Rough figures, taken from calculations and perturbed at random

HfZrO4 (Pc), Si at a site normally held by Hf with the F-on-O substitution as its nearest neighbour, an ordered alloy by approximate HSE06 (remark: some electrons of F_O–Si_Hf(-5) may be the host's own; F_O–Si_Hf(-5) may not be converged; some electrons of Si_Hf(-2) may be the host's own) => binding energy of the complex formed via F_O(-1) + Si_Hf(-2) + 2 e⁻ → F_O–Si_Hf(-5) 0.89 eV
wurtzite GaN, complex of carbon replacing a gallium atom and lithium on the gallium site by approximate HSE06 (remark: the host may rearrange around C_Ga–Li_Ga(+2)) => binding energy for C_Ga(+2) + Li_Ga(0) → C_Ga–Li_Ga(+2) 1.43 eV
β-Ga2O3, vacancy left by a missing Ga atom immediately neighbouring Hf on the Ga sublattice by approximate HSE06 (remark: Hf_Ga–v_Ga can rearrange into a lower defect; v_Ga can rearrange into a lower defect) => fixed-charge binding energy (q = -2) 1.39 eV
m-ZrO2, Si on Zr's site next to interstitial O by approximate HSE06 => pair binding energy (Si_Zr(0) + O_i(+1) → Si_Zr–O_i(+1)) 1.07 eV
ferroelectric orthorhombic HfO2, La on Hf's site next to interstitial H by approximate HSE06 => complex binding energy with E_F at the conduction band's bottom 0.41 eV
silicon, Pt_Si-C_i pair by approximate HSE06 (remark: Pt_Si–C_i can rearrange into a lower defect) => defect-pair binding energy for Pt_Si(-1) + C_i(0) → Pt_Si–C_i(-1) 1.62 eV
zinc-blende GaAs, N substituting for As next to a H_i interstitial by approximate HSE06 => binding energy in the neutral charge state 0.75 eV
crystalline InGaZnO4, with Ga and Zn ordered in rows, complex of Al substituting for Zn and an O atom at an interstitial site by approximate HSE06 => binding energy with the Fermi level at the valence band's top -0.78 eV